PtAu7Zn4 (P-1), (100) surface
functional: ML-RPBE
DFT (RPBE) adsorption energy for N*: 1.9 eV

CuLa2S5Sb(100) surface (Cm)
functional: an ML model of the study of adsorption in HSE06 (starting from r2SCAN's structures)
ΔE_Cl* (HSE06): -0.4 eV

CaPb2(0001) surface (P-3m1)
functional: an ML model of the study of adsorption in HSE06+D4 (starting from r2SCAN's structures)
hydrogen adsorption energy E_ads at the HSE06-D4 level: 0.2 eV

ZrIr2SnBi2 (P-42m), (001) surface
functional: ML-RPBE
DFT (RPBE) adsorption energy for H*: -0.3 eV